Estimated by a model fitted to DFT

| Compound | Method | Remark | Work of separation (WoS) [J/m^2] |
|---|---|---|---|
| P4/mbm Hf3Si2(110) on Fm-3m Rh(100) | ML-r2SCAN+rVV10 | - | 6 |
| NaCl-type ThP(100)/cubic BaSnO$_3$(100) junction | ML-r2SCAN+rVV10 | this method failed a lab check: work of separation | 2.4 |
| P63/mmc La(0001) on P63/mmc C(0001) | ML-r2SCAN+rVV10 | - | 0.9 |
| cubic ZrN(100)/monoclinic Sr$_2$Ru$_3$O$_{10}$(100) junction | ML-r2SCAN+rVV10 | - | 3.1 |